Estimates, from a fitted model

Each compound, then its ML-estimated coefficient of thermal conductivity [W/(m K)]
Mg(CdP)₂, 2.32
CuCo0.8Sn1.2S4, 1.60
Co₀.₉Fe₀.₁, 98
La₆MoO₁₂, 2.12
PdMo2S6 [C2/m], 18.0
europium digermanide (EuGe₂), 8.1
YSbRu, 11.4
phosphorus pentasulfide (P₂S₅), 3.58